Estimated by a model fitted to DFT

1. Mo(110) (Im$\bar{3}$m) on a Nb$_{3}$B$_{4}$(001) (Immm) substrate: ML-predicted r2SCAN+rVV10 work of separation 4.7 J/m²
2. Rh(111)/rock salt-structured VC(110) stack: ML-predicted r2SCAN+rVV10 (remark: this method has passed no lab check, and failed one on pairs that react) work of separation 5 J/m²
3. P21/m PbTi3O7(001) on P-3m1 MgBe2N2(0001): ML-predicted r2SCAN+rVV10 work of separation 1.2 J/m²
4. Pm-3m LuPd(111) on Pbcm TlF(001): ML-predicted r2SCAN+rVV10 (remark: this method failed a lab check: work of separation) work of separation 1.7 J/m²
5. CaTi$_{2}$O$_{4}$(010) (Cmcm) on a CuRhO$_{2}$(10$\bar{1}$4) (R$\bar{3}$m) substrate: ML-predicted r2SCAN+rVV10 (remark: this method failed a lab check: work of separation) work of separation 3.2 J/m²
6. Im-3m W(110) on F-43m AlP(110): ML-predicted r2SCAN+rVV10 (remark: this method failed a lab check: work of separation) work of separation 2.9 J/m²
7. Ag(100) (Fm$\bar{3}$m) on a WN(0001) (P$\bar{6}$m2) substrate: ML-predicted r2SCAN+rVV10 work of separation 3.3 J/m²
8. Hf$_{2}$Si(101) (I4/mcm) on a RuO$_{2}$(110) (P4$_{2}$/mnm) substrate: ML-predicted r2SCAN+rVV10 work of separation 4.8 J/m²